Estimates from a network trained on simulations for real and hypothetical materials (not simulated directly)

When AlN(0001) with a Mo3Si overlayer is calculated with ML-DFT-r2SCAN, the areal energy density of the interface is 2.63 J m-2.